The numbers that follow are not calculations or measurements: all are machine-learned estimates of what the specified method would give. Some random noise has been added.

For substitutional Se on the Ge site at the Os/Ge(111) interface (remark: an idealized interface), ML-estimated r2SCAN gives the interfacial segregation energy (energy at the preferred interface site, taking the semiconductor interior as zero) as -2.4 eV.
System: an interstitial Mo atom at the plane of contact between amorphous Al0.9Mg0.1O1.45 and SiGe(001) (remark: an idealized interface; a learned potential made the glass); functional: ML-estimated r2SCAN; minimum segregation energy (interface minus semiconductor interior, at the most favourable site): -0.2 eV.
Next is N at an interstitial site at the interface of HfC on SiGe(001) (remark: an idealized interface), where ML-estimated r2SCAN puts the segregation energy (energy change on moving the dopant from inside the semiconductor to its most stable interface site) at -3.8 eV.
ML-estimated r2SCAN segregation energy per atom (most stable interface position minus a position inside the semiconductor) for the Al_Si substitutional defect at the interface of SiGe(001) with an overlayer of Ta5Si3 (remark: an idealized interface): -0.88 eV.
Result for Zn occupying one Si site where Mo3Ge (A15) meets SiGe(110) (remark: an idealized interface), ML-estimated r2SCAN level, bulk-to-interface transfer energy (dopant energy at the best interface site minus that in the semiconductor): -1.3 eV.
